Surrogate-model predictions

- ZrTe(10-11) [P-6m2] on top of YPt$_3$(111) [Pm-3m]: surrogate r2SCAN+rVV10 interface separation energy 3.3 J m⁻²
- Ni(001) in contact with ZnAl$_2$O$_4$(001) (spinel type): surrogate r2SCAN+rVV10 (remark: this method failed a lab check: a work of adhesion's change between two substrates) work of interfacial separation per unit area 1.6 J m⁻²
- La(001) on S-ended Ti2SC(0001) (211 MAX structure): surrogate r2SCAN+rVV10 (remark: this method has passed no lab check, and failed one on pairs that react) work of interfacial separation per unit area 2.8 J m⁻²
- Cu(110) [Fm-3m] on top of MgBe$_2$N$_2$(0001) [P-3m1]: surrogate r2SCAN+rVV10 (remark: this method failed a lab check: work of separation) interface separation energy 1.5 J m⁻²
- Mg(0001) in contact with ZrC(110) (rock salt type): surrogate r2SCAN+rVV10 (remark: this method has passed no lab check, and failed one on pairs that react) work of interfacial separation per unit area 2.7 J m⁻²
- Nb$_2$Se(001) [C2/m] on top of Tm(0001) [P6$_3$/mmc]: surrogate r2SCAN+rVV10 interface separation energy 2.4 J m⁻²
- Pd$_2$B(110) [Pnnm] on top of AlF$_3$(10-14) [R-3c]: surrogate r2SCAN+rVV10 (remark: this method failed a lab check: work of separation) interface separation energy 0.5 J m⁻²
- Yb(100) [Fm-3m] on top of ZnGa$_2$O$_4$(100) [Fd-3m]: surrogate r2SCAN+rVV10 (remark: this method failed a lab check: work of separation) interface separation energy 3 J m⁻²
- YSb(100) [Fm-3m] on top of BN(0001) [P6$_3$/mmc]: surrogate r2SCAN+rVV10 (remark: this method failed a lab check: work of separation) interface separation energy 0.3 J m⁻²
- Ir(100) [Fm-3m] on top of KSmS$_2$(0001) [R-3m]: surrogate r2SCAN+rVV10 (remark: this method failed a lab check: work of separation) interface separation energy 0.5 J m⁻²
- TiAlN$_2$(001) [P4/mmm] [rock salt (100)] on top of VH$_2$(111) [Fm-3m]: surrogate r2SCAN+rVV10 interface separation energy 2.1 J m⁻²
- CaTi$_2$O$_4$(021) [Cmcm] on top of TiRe(110) [Pm-3m]: surrogate r2SCAN+rVV10 interface separation energy 3.9 J m⁻²
- Nb(110) on N-ended Ti3AlN(111) (antiperovskite structure): surrogate r2SCAN+rVV10 (remark: this method has passed no lab check, and failed one on pairs that react) work of interfacial separation per unit area 4.4 J m⁻²
- Ni$_2$Ge(100) [Pnma] on top of GeTe(11-20) [R3m]: surrogate r2SCAN+rVV10 (remark: this method failed a lab check: work of separation) interface separation energy 1.5 J m⁻²
- I4/mmm NbPd3(112) on P63/mmc Co(10-10): surrogate r2SCAN+rVV10 interface separation energy 4.1 J m⁻²
- Li(110) in contact with Ta-terminated TaN(0001) (ε-TaN structure): surrogate r2SCAN+rVV10 (remark: this method has passed no lab check, and failed one on pairs that react) work of interfacial separation per unit area 2.9 J m⁻²
- Sr$_4$P$_2$O(001) [I4/mmm] on top of RbCl(100) [Fm-3m]: surrogate r2SCAN+rVV10 interface separation energy 0.7 J m⁻²
- RbAu(110) [Pm-3m] on top of SrTiO$_3$(100) [Pm-3m]: surrogate r2SCAN+rVV10 interface separation energy 0.8 J m⁻²
- NbTe$_4$(100) [P4/mcc] on top of ScPtSb(110) [F-43m]: surrogate r2SCAN+rVV10 (remark: this method failed a lab check: work of separation) interface separation energy 1.1 J m⁻²
- CuS(0001) [P6$_3$/mmc] on top of CsPbF$_3$(110) [Pm-3m]: surrogate r2SCAN+rVV10 (remark: this method failed a lab check: work of separation) interface separation energy 0.4 J m⁻²
- YIr$_2$(111) [Fd-3m] on top of CdTe(111)B [F-43m]: surrogate r2SCAN+rVV10 (remark: this method failed a lab check: work of separation) interface separation energy 2.2 J m⁻²
- FePd(101) [P4/mmm] on top of TiSi$_2$(010) [Cmcm]: surrogate r2SCAN+rVV10 interface separation energy 3.7 J m⁻²
- Pd$_3$Te$_2$(010) [Cmcm] on top of LaCuOS(001) [P4/nmm]: surrogate r2SCAN+rVV10 (remark: this method failed a lab check: work of separation) interface separation energy 1.5 J m⁻²
- NiSb$_2$(010) [Pnnm] on top of Y$_2$C(10-14) [R-3m]: surrogate r2SCAN+rVV10 interface separation energy 2.1 J m⁻²